Predictions of a model fitted to DFT for real and hypothetical materials:

an ML model of a dielectric-dependent hybrid + spin-orbit coupling run on La0.5Bi0.5Al0.25Sc0.75O3/KTaO3 heterojunction on a (001) NdGaO3 substrate (remark: this method failed a lab check) finished: valence band offset Ev(La0.5Bi0.5Al0.25Sc0.75O3) − Ev(KTaO3) = 1.25 eV
an ML model of a dielectric-dependent hybrid + spin-orbit coupling run on KTaO3/K0.5Na0.5TaO3 heterojunction on a (001) PbHf0.75Sn0.25O3 substrate (remark: this method failed a lab check) finished: valence band offset Ev(KTaO3) − Ev(K0.5Na0.5TaO3) = 0.03 eV
an ML model of a dielectric-dependent hybrid + spin-orbit coupling run on β-AlGaO3/β-Al1.5In0.5O3 on β-Al0.5Ga1.5O3(−201) (remark: this method failed a lab check) finished: valence band offset Ev(β-AlGaO3) − Ev(β-Al1.5In0.5O3) = -0.19 eV
an ML model of a dielectric-dependent hybrid + spin-orbit coupling run on β-Al0.75Ga1.25O3/β-Al0.5In0.25Ga1.25O3 on β-AlIn0.25Ga0.75O3(−201) (remark: this method failed a lab check) finished: valence band offset Ev(β-Al0.75Ga1.25O3) − Ev(β-Al0.5In0.25Ga1.25O3) = -0.29 eV
an ML model of a dielectric-dependent hybrid + spin-orbit coupling run on K0.5Ag0.5NbO3/PbHf0.25Ti0.75O3 heterojunction on a (001) KTaO3 substrate (remark: this method failed a lab check) finished: valence band offset Ev(K0.5Ag0.5NbO3) − Ev(PbHf0.25Ti0.75O3) = -0.60 eV
an ML model of a dielectric-dependent hybrid + spin-orbit coupling run on La0.5Y0.5InO3/SrHf0.5Sn0.5O3 heterojunction on a (001) K0.5Na0.5Ta0.25Nb0.75O3 substrate (remark: this method failed a lab check) finished: valence band offset Ev(La0.5Y0.5InO3) − Ev(SrHf0.5Sn0.5O3) = 0.90 eV
an ML model of a dielectric-dependent hybrid + spin-orbit coupling run on LaGaO3/CaSnO3 heterojunction on a (001) GdScO3 substrate (remark: this method failed a lab check) finished: valence band offset Ev(LaGaO3) − Ev(CaSnO3) = 0.74 eV
an ML model of a dielectric-dependent hybrid + spin-orbit coupling run on β-Al1.5Ga0.5O3/β-Al0.75Ga1.25O3 heterojunction on a (010) β-Ga2O3 substrate (remark: this method failed a lab check) finished: valence band offset Ev(β-Al1.5Ga0.5O3) − Ev(β-Al0.75Ga1.25O3) = -0.15 eV